Estimated by a model fitted to DFT

monoclinic HfO2, Nb on Hf's site next to interstitial Li by ML-estimated HSE06 (remark: shallow levels aren't counted) => transition level below conduction band (+1/0) 1.54 eV
h-BN [P63/mmc], P_B substitutional defect and interstitial Na side by side by ML-HSE06 (remark: shallow levels aren't counted) => transition level below conduction band (+3/+1) 3.88 eV
α-Al2O3, Li_Al-Zn_Al pair by surrogate HSE06 (remark: shallow levels aren't counted) => +2/+1 transition level relative to the CBM (downward) 7.88 eV